Machine-learning estimates, not calculations

The Ge–N complex (Ge(Si)–Nᵢ) in O4 Si1 Zr1 (No. 141) was studied in ML-HSE, where its binding energy of the complex (> 0 is attractive) for Ge(Si)⁰ + Nᵢ²⁻ → (Ge(Si)-Nᵢ)²⁻ equals 0.23 eV.
Within ML-HSE, the Si–Sn complex (SiAl–SnAl) in w-AlN (remark: shallow levels aren't counted) is found to have a (2−/0) CTL above the VBM of 5.42 eV.
Within ML-HSE, the F–K complex (F(O)–Kᵢ) in cubic Y₂O₃ is found to have a binding energy of the complex (> 0 is attractive) for E_F = E_v + E_g/2 of -0.22 eV.
The F–C complex (F(O)–Cᵢ) in monoclinic ZrO₂ was studied in ML-HSE, where its binding energy of the complex (> 0 is attractive) for F(O)¹⁺ + Cᵢ⁴⁺ → (F(O)-Cᵢ)⁵⁺ equals -0.62 eV.
The Ge–Mg complex (GeSc–MgSc) in cubic Sc₂O₃ was studied in ML-estimated HSE (remark: shallow levels aren't counted), where its (2−/0) CTL above the VBM equals 4.2 eV.
Within estimated HSE, the Hf–H complex (Hf(Zn)–Hᵢ) in B4 ZnO is found to have a binding energy of the complex (> 0 is attractive) for E_F = E_v + E_g/2 of -0.91 eV.
Ga on Ca's site next to interstitial Na in CaF2 (Fm-3m) was studied in ML-HSE, where its binding energy of the complex (> 0 is attractive) for Ga(Ca)¹⁻ + Naᵢ¹⁺ → (Ga(Ca)-Naᵢ)⁰ equals 1.03 eV.
Within ML-HSE, the Mn–vacancy complex (MnHf–VHf) in monoclinic HfO₂ (No. 14) is found to have a binding energy of the complex (> 0 is attractive) for Fermi level at the host's own trapped hole's level of -0.46 eV.
Within surrogate HSE, Ta migration by the interstitial mechanism in Al2O3 (C2/m) (θ-phase, charge +2) is found to have a migration barrier of 1.64 eV.
Ta interstitial migration in Cd1 Te1 (No. 216) (zinc-blende, q=+2) was studied in ML-predicted r²SCAN, where its migration barrier equals 1.24 eV.
Si on In's site next to interstitial Fe in bixbyite In2O3 (Ia-3) was studied in ML-estimated HSE, where its binding energy of the complex (> 0 is attractive) for Si(In)¹⁺ + Feᵢ²⁺ → (Si(In)-Feᵢ)³⁺ equals 0.23 eV.
The Se–Y complex (SeS–YW) in 2H-WS₂ was studied in ML-HSE (remark: shallow levels aren't counted), where its (1−/0) CTL above the VBM equals 0.25 eV.